compound	functional	remark	conduction band lineup (second layer measured from the first layer) [eV]
NaSbO3/Sr0.5Pb0.5Zr0.25Hf0.75O3 on Sr0.5Pb0.5Sn0.25Ti0.75O3(001)	an ML model of a dielectric-dependent hybrid with spin–orbit coupling	this method failed a lab check	2.61